| Crystal | Space group | Case | Theory | Remark | Ionization potential (IP) [eV] |
|---|---|---|---|---|---|
| (110)-oriented Er2CuO4 surface | I4/mmm, no. 139 | - | ML-r²SCAN | 4f levels left out | 5.84 |
| (001)-oriented ThCdIn4ICl9 surface | P2_1, no. 4 | - | ML-r2SCAN+rVV10 | - | 6.12 |
| (001)-oriented LiBi3Te2I6 surface | P-1, no. 2 | - | ML-r2SCAN+rVV10 | - | 6.28 |
| (10-10)-oriented SrSnO2 surface | P3_121, no. 152 | - | ML-r²SCAN | - | 4.22 |
| (20-1)-oriented Mg2Ge2(TeO6)(BO3)2 surface | C2, no. 5 | - | ML-r²SCAN | - | 7.54 |
| (01-15)-oriented AgSn(SO4)2 surface | R-3, no. 148 | - | ML-r²SCAN | - | 6.79 |
| Be2AlSbN4 | I-4 | (001) surface | ML-r²SCAN | - | 5.15 |
| (010)-oriented NiGa2TeO6 surface | C2/c, no. 15 | - | ML-r²SCAN | - | 6.21 |
| MgV2O6 (magnesium metavanadate) | P4_2/mnm, no. 136 | (001) surface | ML-r2SCAN+U | - | 6.94 |
| (010)-oriented Zn2SnSiN4 surface | Pmn2_1, no. 31 | - | ML-r²SCAN | - | 5.40 |
| Cu2SiS3 | P42/mnm | (001) surface | ML-r²SCAN | - | 5.00 |
| (0001)-oriented AlGaO3 surface | P6_3/mmc, no. 194 | - | ML-r²SCAN | - | 7.14 |